Estimated by a model fitted to DFT

| Compound | Functional | Ideal work of separation [J/m²] |
|---|---|---|
| cubic ThO2(110)/orthorhombic CaSnO3(100) interface | ML-r2SCAN+rVV10 | 1.5 |